The following values are all machine-learning estimates of the named functional's results, rather than calculations or measurements. Some random noise has been added.

The short answer is that the ML-estimated r2SCAN+rVV10 relaxed separation work for an overlayer of W(110) on Sr-ended SrVO3(001) (cubic perovskite structure) with 13.7 atoms of Cl per square nanometre at the buried interface (remark: this method has passed no lab check, and failed one on pairs that react) is about 2.0 J/m².
For a film of TiN(001) on MgO(110) (rock salt structure) with Cr at 5.4 atoms per nm² at the interface (remark: this method failed a lab check: a work of adhesion's change between two substrates), the ML-estimated r2SCAN+rVV10 relaxed separation work (lower of the values for leaving the impurity on the film or on the substrate) is 2.1 J/m2.
Turning to In(101) on V-ended VB2(0001) (aluminium diboride structure) with C impurities at 5.8e14 cm⁻² where the two meet (remark: this method has passed no lab check, and failed one on pairs that react), the ML-estimated r2SCAN+rVV10 interfacial work of separation (both surfaces relaxed, impurity retained by the one that binds it more strongly) amounts to 2.1 J/m2.
Q: What is the ML-estimated r2SCAN relaxed work of separation for Cu(111) on calcium hexaboride-type YB6(111) with C at a dose of 1.3e15 cm^-2 trapped beneath the film (remark: not checked against measurements)? A: 1.21 J/m2.
Property: relaxed film-substrate work of separation; system: Cr(110)/LaScO3(100) (orthorhombic perovskite structure) with 0.38 ML of F between film and substrate (remark: this method failed a lab check: a work of adhesion's change between two substrates); ML-estimated r2SCAN+rVV10 value: 1.81 J/m².
In this work, the relaxed interfacial work of separation for the Al(001)/TaSi2(11-21) (C40 structure) junction incorporating 1.0e15 atoms/cm² of H (remark: not checked against measurements) at the ML-estimated r2SCAN level is about 1.14 J/m².
Based on ML-estimated r2SCAN+rVV10, the relaxed work of separation (cost per unit area of detaching the film, with the impurity on the more favourable face) for RhSi(001) (FeSi structure) coated with Cu(111), with 3/4 ML of S at the boundary (remark: this method has passed no lab check, and failed one on pairs that react) is estimated at about 1.3 J/m2.
Checked the ML-estimated r2SCAN+rVV10 relaxed separation work (lower of the values for leaving the impurity on the film or on the substrate) for the Cu(111)/Nb-ended aluminium diboride-type NbB2(0001) stack with B at 0.15 monolayer coverage between the layers (remark: this method has passed no lab check, and failed one on pairs that react) and got 4.30 J/m2.
Applied to K(110) bonded to rock salt-type MgO(110) with 14.3 atoms of B per square nanometre in between (remark: this method failed a lab check: a work of adhesion's change between two substrates), ML-estimated r2SCAN+rVV10 gives the relaxed film-substrate work of separation as 1.14 J/m².
For Pt(111) on B-ended aluminium diboride-type TiB2(0001) with P at an areal density of 9.0 nm^-2 trapped beneath the film (remark: this method has passed no lab check, and failed one on pairs that react), the film-substrate work of separation (including relaxation, with the impurity remaining on the surface where it is more stable) expected from ML-estimated r2SCAN+rVV10 is 2.2 J/m2.
Property: relaxed work of separation; system: the Pd(001)/rock salt-type TiN(001) boundary decorated with H at a coverage of 1/3 ML (remark: this method has passed no lab check, and failed one on pairs that react); ML-estimated r2SCAN+rVV10 value: about 2.50 J/m².
Next is Ru(0001) on BaO-ended cubic perovskite-type BaZrO3(001) with a sheet density of 5.7e14 O atoms per cm² between them (remark: this method failed a lab check: a work of adhesion's change between two substrates), where ML-estimated r2SCAN+rVV10 puts the relaxed separation work (lower of the values for leaving the impurity on the film or on the substrate) at 0.8 J/m².
